Machine-learning estimates, not calculations

estimated HSE06 gives Cr migration by the interstitial mechanism in GaAs (F-43m) (zinc-blende, charge 0) a migration barrier of 0.59 eV.

ML-HSE06 gives the lanthanum-arsenic pair (La_Sn–As_Sn) in cassiterite (O₂Sn) (remark: shallow levels aren't counted) a double donor level (+2/+1) below Ec of 2.79 eV.

ML-HSE06 gives the beryllium-silver pair (Be_Si–Ag_Si) in 4H-CSi (P6₃mc, No. 186) (remark: shallow levels aren't counted) a double acceptor level (−1/−2) below Ec of 1.84 eV.

ML-predicted HSE06 gives migration of the titanium interstitial in Si (q=+2) a migration barrier of 1.52 eV.

ML-estimated HSE06 gives the lutetium-lutetium pair (Lu_Hf–Lu_Hf) in ferroelectric orthorhombic HfO₂ an Eb (Lu_Hf (q = 0) + Lu_Hf (q = 0) → (Lu_Hf–Lu_Hf) (q = 0), positive means attraction) of 0.73 eV.

ML-estimated HSE06 predicts that the iron-tantalum pair (Feᵢ–Ta_Zn) in monoclinic GaInO₄Zn (P2/m, No. 10) (chemically ordered alloy) has an Eb (neutral pair from neutral constituents, positive means attraction) of 0.25 eV.

ML-HSE06 predicts that migration of the cobalt interstitial in bixbyite O₃Sc₂ (q=0) has a migration barrier of 0.75 eV.

ML-r2SCAN gives migration of the tantalum interstitial in tetragonal O₃SrTi (q=+2) a migration barrier of 1.95 eV.